Approximate values from a learned model (not simulated directly):

Mn3Al2Ge in No. 65 / ML-DFT-r2SCAN / shear elastic modulus: 71 GPa
Ni5PdSbTe2 in No. 107 / ML-DFT-r2SCAN / shear elastic modulus: 38.1 GPa